Surrogate-model predictions

| crystal | symmetry | case | method | result |
|---|---|---|---|---|
| HfO2 (hafnium(IV) oxide) | Pca21 | bromine at the oxygen position adjacent to a vacant oxygen site | surrogate DFT-HSE06 | E_bind (positive = bound) for EF at the CBM 1.01 eV |
| GaN (gallium mononitride) | - | phosphorus at the gallium position adjacent to scandium at the gallium position | ML-DFT-HSE06 | E_bind (positive = bound) for neutral pair from neutral constituents 0.42 eV |
| fluorite calcium difluoride | - | indium at the calcium position adjacent to phosphorus at the calcium position | ML-estimated DFT-HSE06 | E_bind (positive = bound) for (In_Ca–P_Ca)•••• formed from In_Ca• + P_Ca••• -0.59 eV |
| Si (elemental silicon) | - | iron interstitial adjacent to the iron interstitial | ML-predicted DFT-HSE06 | E_bind (positive = bound) for (Fe_i–Fe_i)•• formed from Fe_i• + Fe_i• 0 eV |
| 4H-carborundum | - | nitrogen at the silicon position adjacent to the potassium interstitial | ML-DFT-HSE06 | E_bind (positive = bound) for neutral pair from neutral constituents 2.19 eV |
| rutile SnO2 | P42/mnm | interstitial Li next to interstitial O | surrogate DFT-HSE06 | E_bind (positive = bound) for (Li_i–O_i)• formed from Li_i• + O_i× 0.31 eV |
| HfZrO4 (hafnium zirconate) | Pc | carbon at the hafnium position adjacent to titanium at the hafnium position, ordered arrangement of the alloy atoms | estimated DFT-HSE06 | E_bind (positive = bound) for (C_Hf–Ti_Hf)′ formed from C_Hf× + Ti_Hf′ 0.39 eV |
| GaAs (gallium monoarsenide) | - | yttrium at the gallium position adjacent to the lithium interstitial | ML-estimated DFT-HSE06 | E_bind (positive = bound) for EF at the VBM 0.1 eV |
| quartz (silicon(IV) oxide) | P3221 | arsenic at the oxygen position adjacent to fluorine at the oxygen position | ML-predicted DFT-HSE06 | E_bind (positive = bound) for neutral pair from neutral constituents 4.18 eV |
| AlN (aluminium nitride) | - | arsenic at the nitrogen position adjacent to titanium at the aluminum position | ML-predicted DFT-HSE06 | E_bind (positive = bound) for (As_N–Ti_Al)•• formed from As_N• + Ti_Al• -0.23 eV |
| beta-trisilicon tetranitride | P63/m | carbon at the silicon position adjacent to magnesium at the silicon position | estimated DFT-HSE06 | E_bind (positive = bound) for (C_Si–Mg_Si)′′ formed from C_Si× + Mg_Si′′ 0.62 eV |
| theta-aluminum(III) oxide | C2/m | vacant aluminum site adjacent to the sodium interstitial | ML-estimated DFT-HSE06 | E_bind (positive = bound) for (Va_Al–Na_i)′ formed from Va_Al′′ + Na_i• 2.58 eV |
| 2H-MoS2 | P63/mmc | B on Mo's site next to F on S's site | ML-DFT-HSE06 | E_bind (positive = bound) for (B_Mo–F_S)′′ formed from B_Mo′′ + F_S× 1.64 eV |
| wurtzite ZnO | P63mc | Cl on O's site next to interstitial Fe | ML-estimated DFT-HSE06 | E_bind (positive = bound) for (Cl_O–Fe_i)•• formed from Cl_O• + Fe_i• -0.69 eV |
| h-boron nitride | P63/mmc | gallium at the nitrogen position adjacent to a nitrogen-on-boron antisite defect | estimated DFT-HSE06 | E_bind (positive = bound) for neutral pair from neutral constituents 4.77 eV |
| MgO (magnesium monoxide) | - | lanthanum at the magnesium position adjacent to tellurium at the oxygen position | surrogate DFT-HSE06 | E_bind (positive = bound) for (La_Mg–Te_O)••••• formed from La_Mg• + Te_O•••• -1.12 eV |